ML-r2SCAN predicts that an Y$_{3}$Cd gate electrode on a-HfO$_{2}$ (remark: a learned potential made the glass) has an unrelaxed W$_{sep}$ of 3.64 J m-2. ML-r2SCAN with HSE06 band edges gives Ti2AlC on ZnO(0001) (remark: this method failed a lab check) an E$_{c}$ − E$_{F}$ at the interface of -0.58 eV. ML-r2SCAN+rVV10 predicts that amorphous Sb31Te44Se25 (remark: a learned potential made the glass) has a modulus of elasticity of 20.4 GPa. ML-r2SCAN predicts that a (0 0 1) slab of Ca$_{2}$AuO$_{4}$ in I4/mmm has a workfunction of 4.83 eV. ML-r2SCAN gives ScZnGa$_{2}$ in Ama2 a predicted E$_{g}$ of 0.00 eV. ML-r2SCAN with hybrid band edges gives amorphous Ho0.7Al0.3O0.91N0.39 on 4H-SiC (remark: a learned potential made the glass; this method failed a lab check; 4f levels left out) an electron barrier height of 0.04 eV. ML-r2SCAN gives Ti alloyed with Cl (T = 850 K) a Gibbs energy of GB segregation of -0.36 eV. ML-r2SCAN+U+rVV10 gives a (1 3 0) slab of Li$_{4}$NiWO$_{6}$ in C2 a VBM depth below vacuum of 5.49 eV.